Surrogate-model predictions

At the estimated HSE06 level, an interstitial Fe atom in the first coordination shell of P substituting for Si in diamond cubic Si shows a binding energy for E_F pinned at mid-gap of -0.18 eV. According to ML-estimated DFT (r2SCAN), vanadium hopping between interstitial positions in zinc-blende CdTe (F-43m, cubic) (neutral charge state) has a migration barrier of 0.76 eV. According to surrogate HSE06, the Ga_O-La_In complex in bixbyite In2O3 (remark: shallow levels aren't counted) has a transition level above valence band (+3/+1) of 1.98 eV. According to surrogate HSE06, a complex of substitutional Si on the O site and an interstitial Cu atom at nearest-neighbour separation in monoclinic HfO2 has a binding energy of the complex formed via Si_O(+6) + Cu_i(+1) → Si_O–Cu_i(+7) of -0.38 eV. At the surrogate HSE06 level, an extra, interstitial Cl atom beside substitutional Sn on the Ga sublattice in zinc-blende GaAs (F-43m) (remark: shallow levels aren't counted) shows a ε(+2/0) − E_V of 0.34 eV. At the ML-predicted HSE06 level, the 1NN complex of the Sr-on-Ga substitution with K at a site normally held by Ga in monoclinic Ga2O3 (remark: shallow levels aren't counted) shows a distance of the -1/-2 level below the conduction band of 2.17 eV. At the ML-estimated HSE06 level, the B_N-Nb_B pair in bulk hexagonal BN (remark: shallow levels aren't counted) shows an energy of the 0/-1 transition above the valence band top of 4.01 eV. According to ML-r2SCAN, Sb atom at an interstitial site [+3] in Al2O3 (corundum) has a kinetic barrier to long-range diffusion of 3.03 eV. According to surrogate HSE06, a complex of Y in place of one Mg atom and a Ni interstitial in rock-salt MgO has an association energy for Y_Mg(+1) + Ni_i(0) → Y_Mg–Ni_i(+1) of 0.19 eV. At the surrogate HSE06 level, a nearest-neighbor pair of substitutional Hf on the Ga sublattice and a B_Ga substitution in wurtzite GaN (P63mc) shows a binding energy (positive if they attract) (B_Ga(0) + Hf_Ga(+1) → B_Ga–Hf_Ga(+1)) of 0.16 eV. According to ML-estimated HSE06, Ca on Cu's site next to P on O's site in cuprite Cu2O (remark: shallow levels aren't counted) has a location of ε(+1/0) above the valence band edge of 0.3 eV. According to ML-estimated HSE06, the nearest-neighbour configuration of one Se atom in place of a host O atom and the W-on-Zr substitution in monoclinic ZrO2 has an equilibrium binding energy at mid-gap of 0.5 eV. According to surrogate HSE06, the S_C substitutional defect paired with Au substituting for Si at nearest-neighbour distance in 3C-SiC has a binding energy (Fermi level at the valence band's top) of 0.81 eV. At the ML-r2SCAN level, Ta on interstitial sites in charge state +3 in rhombohedral YOF shows a diffusion barrier of 1.96 eV. According to ML-predicted r2SCAN, W migration by the vacancy mechanism in NiSi (Pnma) (orthorhombic, on Si's site, paired with a vacancy of Si) has a migration barrier of 1.78 eV. At the estimated HSE06 level, Fe on Al's site next to Mg on Al's site in wurtzite AlN (remark: shallow levels aren't counted) shows a ε(+1/0) − E_V of 0.17 eV. According to ML-estimated HSE06, Lu on Ge's site next to interstitial vanadium (V, which isn't a vacancy) in alpha-quartz GeO2 (P3121) has a binding energy of the complex for Lu_Ge⁻ + vanadium_i⁺ -> (Lu_Ge–vanadium_i)⁰ (energy released on pairing) of 1.36 eV. At the surrogate r2SCAN level, Hf(i) with charge +1 in Ge (diamond-cubic) shows a migration energy of 1.81 eV. According to ML-HSE06, Cl on the N site next to interstitial H in Si2N2O (Cmc21) (remark: shallow levels aren't counted) has a ε(-1/-3) − E_V of 6.38 eV. At the ML-predicted HSE06 level, a complex of B on the Si site and a missing Si atom in α-quartz SiO2 (remark: shallow levels aren't counted) shows a ε(-1/-2) referenced to the valence band edge of 4.82 eV. At the ML-predicted HSE06 level, a single O atom replacing C with interstitial F as its nearest neighbour in C (Fd-3m) shows a binding energy for E_F pinned at the valence band's top of 5.27 eV. At the ML-predicted HSE06 level, Nb at a Zn site paired with a Zr_Zn substitution in wurtzite ZnO shows a binding energy (Fermi level at the valence band's top) of -2.12 eV. At the surrogate r2SCAN level, the interstitial F atom in charge state +1 in zinc-blende ZnSe shows a migration energy of 1.09 eV. According to ML-HSE06, the first-neighbour pair formed by an interstitial Ni atom and a single La atom replacing Si in hafnon, HfSiO4 has a binding energy, neutral complex from neutral partners of 3.13 eV. At the ML-estimated HSE06 level, one As atom in place of a host Zr atom and the F_O substitutional defect side by side in HfZrO4 (Pc) (an ordered alloy) (remark: shallow levels aren't counted) shows a location of ε(-2/-4) above the valence band edge of 5.18 eV. At the ML-HSE06 level, the 1NN complex of substitutional Ga on the As site with one Si atom in place of a host Al atom in zinc-blende AlAs (remark: shallow levels aren't counted) shows a transition level above valence band (0/-1) of 1 eV. According to surrogate HSE06, Ga on Y's site next to a vacancy of Y in cubic Y2O3 (Ia-3) has a binding energy (positive if they attract) (Ga_Y(0) + v_Y(+1) → Ga_Y–v_Y(+1)) of 1.06 eV. According to ML-predicted HSE06, a complex of substitutional zinc on the lanthanum sublattice and a manganese interstitial in hexagonal La2O3 (P-3m1) (remark: shallow levels aren't counted) has a (-2/-3) level measured from the valence band maximum of 4.98 eV. At the surrogate HSE06 level, the Co interstitial as a nearest neighbour of Nb occupying one In site in zinc-blende InP (F-43m) shows a binding energy for all-neutral constituents of 0.35 eV. According to ML-estimated HSE06, a nearest-neighbor pair of substitutional magnesium on the molybdenum sublattice and a Fe_Mo substitution in 2H-MoS2 has a complex binding energy, Fe_Mo(0) + Mg_Mo(0) → Fe_Mo–Mg_Mo(0) of 0.25 eV. According to ML-predicted HSE06, one Hf atom in place of a host In atom directly beside one Cr atom in an interstitial position in crystalline InGaZnO4, with Ga and Zn ordered in rows has a fixed-charge binding energy for Hf_In(+1) + Cr_i(+3) → Hf_In–Cr_i(+4) of -0.94 eV. According to ML-estimated HSE06, interstitial germanium diffusion in ZnS (F-43m) (zinc-blende, charge +4) has a migration barrier of 1.88 eV.